Surrogate-model predictions

trigonal CaMg2N2(0001) covered by hexagonal Ti(0001) was studied in estimated r²SCAN+rVV10 (remark: this method failed a lab check: work of separation), where its work of separation equals 1.67 J/m².
Fm-3m Pt(111) on Pm-3m TmIn3(111) was studied in estimated r²SCAN+rVV10, where its work of separation equals 3.65 J/m².
Within estimated r²SCAN+rVV10, tetragonal CaHCl(001) covered by cubic YbHg(111) (remark: this method failed a lab check: work of separation) is found to have a work of separation of 0.38 J/m².
tetragonal CdZnTe2(100) [zincblende (110)] covered by cubic SrS(100) was studied in estimated r²SCAN+rVV10, where its work of separation equals 0.49 J/m².
Within estimated r²SCAN+rVV10, cubic Li2S(110) covered by trigonal Ag2F(10-10) (remark: this method failed a lab check: work of separation) is found to have a work of separation of 1.44 J/m².
Fm-3m ScB12(111) on Im-3m Cs(100) was studied in estimated r²SCAN+rVV10, where its work of separation equals 1.18 J/m².
cubic SrS(100) covered by cubic C(111) was studied in estimated r²SCAN+rVV10, where its work of separation equals 0.97 J/m².
rhombohedral Sb2Te3(0001) covered by tetragonal Hf5Te4(110) was studied in estimated r²SCAN+rVV10 (remark: this method failed a lab check: work of separation), where its work of separation equals 0.61 J/m².
Within estimated r²SCAN+rVV10, cubic MgO(100) covered by tetragonal Sr4As2O(001) is found to have a work of separation of 0.46 J/m².
orthorhombic ScGe2(010) covered by cubic Ir(110) was studied in estimated r²SCAN+rVV10, where its work of separation equals 5.12 J/m².
Within estimated r²SCAN+rVV10, cubic BAs(110) covered by cubic ZnGa2O4(110) is found to have a work of separation of 1.97 J/m².
Within estimated r²SCAN+rVV10, trigonal Ta2C(0001) covered by monoclinic Ta2Te3(20-1) is found to have a work of separation of 1.7 J/m².
P6/mmm YGa2(11-20) on P-6m2 NbN(10-12) was studied in estimated r²SCAN+rVV10, where its work of separation equals 2.82 J/m².
cubic BAs(110) covered by cubic SiC2N4(110) was studied in estimated r²SCAN+rVV10, where its work of separation equals 0.73 J/m².
Im-3m K(110) on Fm-3m Pt(111) was studied in estimated r²SCAN+rVV10, where its work of separation equals 1.8 J/m².
Within estimated r²SCAN+rVV10, hexagonal YCu5(10-10) covered by hexagonal MoP(10-11) is found to have a work of separation of 3.31 J/m².
Within estimated r²SCAN+rVV10, tetragonal Ni2B(101) covered by orthorhombic WTe2(001) is found to have a work of separation of 1.1 J/m².
monoclinic ZnWO4(110) covered by cubic Ag(110) was studied in estimated r²SCAN+rVV10 (remark: this method failed a lab check: work of separation), where its work of separation equals 0.87 J/m².
Within estimated r²SCAN+rVV10, Fm-3m Co(111) on Cmce P(010) (remark: this method failed a lab check: work of separation) is found to have a work of separation of 2.66 J/m².
W(110) on ZnF2(110) (rutile structure) was studied in estimated r²SCAN+rVV10 (remark: this method failed a lab check: a work of adhesion's change between two substrates), where its work of separation equals 0.93 J/m².
Within estimated r²SCAN+rVV10, cubic LaPt2(111) covered by hexagonal Pd2Si(0001) is found to have a work of separation of 2.91 J/m².
cubic MgAu(110) covered by cubic ScPt3(110) was studied in estimated r²SCAN+rVV10, where its work of separation equals 3.31 J/m².
Within estimated r²SCAN+rVV10, tetragonal BaHBr(001) covered by hexagonal Ru7B3(10-10) (remark: this method failed a lab check: work of separation) is found to have a work of separation of 0.94 J/m².
Within estimated r²SCAN+rVV10, rhombohedral MgAl2Se4(0001) covered by hexagonal Ti2AlN(0001) (remark: this method failed a lab check: work of separation) is found to have a work of separation of 1.37 J/m².